Predictions of a model fitted to DFT for possibly hypothetical materials (not simulated directly)

Crystal; Method; Remark; Work of separation [J m⁻²]
orthorhombic CrB(010) on tetragonal AlInAs2(112) [zincblende (110)]; ML-r2SCAN+rVV10; this method failed a lab check; 2.66